Rough figures, taken from calculations and perturbed at random

According to approximate HSE06, the Al_Ga-Mg_Ga complex in β-Ga2O3 has a transition level above valence band (+1/0) of 0.79 eV. According to approximate HSE06, N on Si's site next to interstitial O in diamond cubic Si in Fd-3m has a +1/0 level, VBM-referenced of 0 eV. According to approximate HSE06, the first-neighbour pair formed by the S-on-N substitution and the Ca_Al substitutional defect in wurtzite AlN (remark: at or just beyond a band edge in HSE06) has a 0/-1 thermodynamic level (from VBM) of 5.63 eV. According to approximate HSE06, the Si vacancy and one As atom in place of a host Si atom side by side in 4H-SiC (remark: As_Si–v_Si(0) can rearrange into a lower defect; As_Si–v_Si can rearrange into a lower defect) has a 0/-1 level relative to the VBM of 1.83 eV. At the approximate HSE06 level, an empty O lattice site directly beside an empty La lattice site in hexagonal La2O3 shows an energy of the -1/-2 transition above the valence band top of 4.96 eV. At the approximate HSE06 level, In at a site normally held by Zn and the V_Zn defect side by side in sphalerite ZnSe (remark: the host may rearrange around In_Zn–v_Zn(+1)) shows a transition level above valence band (+1/0) of 0.45 eV. According to approximate HSE06, the F_S-W_Mo complex in molybdenite (MoS2) in P63/mmc has a transition level above valence band (+1/0) of 0.94 eV. At the approximate HSE06 level, Si in place of one Hf atom next to an O atom at an interstitial site in baddeleyite-type HfO2 shows a +1/0 thermodynamic level (from VBM) of 1.02 eV. At the approximate HSE06 level, an extra, interstitial H atom in zinc-blende AlAs in F-43m shows a +1/-1 charge-state transition energy above the VBM of 1.12 eV. At the approximate HSE06 level, La occupying one Al site and C at a site normally held by O side by side in sapphire (Al2O3) shows a 0/-1 charge-state transition energy above the VBM of 5.11 eV. According to approximate HSE06, Ti on Zr's site next to a vacancy of O in monoclinic ZrO2 has a transition level above valence band (+1/0) of 4.35 eV. At the approximate HSE06 level, the first-neighbour pair formed by the P-on-N substitution and Fe substituting for Ga in wurtzite GaN in P63mc shows a 0/-1 ionization level above the VBM of 2.52 eV.